A fitted model's guesses (not simulated directly)

ML-r2SCAN+rVV10 run on a-Si40H33N27 (2.759 g/cm3) (remark: a learned potential made the glass) finished: Young's modulus E = 183 GPa